the hafnium dihydride (112)/barium sulfide (100) contact was studied in ML-r2SCAN+rVV10 with HSE06 band edges (remark: this method failed a lab check), where its electron barrier equals 0.1 eV.
Within ML-r2SCAN+rVV10 with HSE06 band edges, the gold(110)/hafnium disulfide (0001) contact (remark: this method failed a lab check) is found to have an electron barrier of 0.2 eV.
the cobalt aluminide (110)/aluminum fluoride (10-11) contact was studied in ML-r2SCAN+rVV10 with HSE06 band edges (remark: this method failed a lab check), where its electron barrier equals 3.6 eV.
Within ML-r2SCAN+rVV10 with HSE06 band edges, the PtAl(100)/tellurium(10-10) contact (remark: this method failed a lab check) is found to have an electron barrier of 0.3 eV.